A fitted model's guesses for known or invented materials

## monoclinic Sr2SnO(PO4)2(010) surface in #15
an ML model of the study of adsorption in HSE06+D4 (starting from r2SCAN's structures) results
adsorption energy of F by HSE06+D4: 0.91 eV

## orthorhombic Y-Rh-Ag compound YRhAg(130) surface in #63
ML-r2SCAN results
adsorption energy of CO by r2SCAN: -2.17 eV

## monoclinic manganese beryllium silicide Mn2BeSi(101) surface in #11
an ML model of the study of adsorption in HSE06 (starting from r2SCAN's structures) results
adsorption energy of H by HSE06: -0.74 eV

## orthorhombic Ti-V-Ga compound TiV2Ga(041) surface in #63
ML-RPBE results
adsorption energy of COOH by RPBE: -2.11 eV

## trigonal MoSb2S(10-10) surface in #157
an ML model of the study of adsorption in HSE06 (starting from r2SCAN's structures) results
adsorption energy of H by HSE06: -0.34 eV

## rhombohedral thulium scandium iron telluride Tm2Sc9Fe9Te4(10-14) surface in #166
ML-RPBE results
adsorption energy of O by RPBE: -2.58 eV

## NbSnSb in P4/mmm, (001) surface
ML-r2SCAN results
adsorption energy of F by r2SCAN: -0.41 eV

## HfCr2Si6 in C222, (111) surface
an ML model of the study of adsorption in HSE06 (starting from r2SCAN+rVV10's structures) results
adsorption energy of H by HSE06: -0.42 eV

## Sr3Fe2PdO9 in P-3m1, (01-12) surface
ML-BEEF-vdW, on RPBE's structures results
adsorption energy of O by BEEF-vdW: 2.12 eV

## monoclinic palladium tin arsenide PdSn2As3(010) surface in #9
ML-r2SCAN results
adsorption energy of CH3 by r2SCAN: 0.21 eV

## monoclinic Mn-Pd-Ga compound Mn9Pd10Ga8(10-1) surface in #8
ML-RPBE results
adsorption energy of H by RPBE: -0.24 eV

## tetragonal titanium vanadium iron boride Ti2VFe5B2(201) surface in #127
ML-r2SCAN results
adsorption energy of O by r2SCAN: -2.38 eV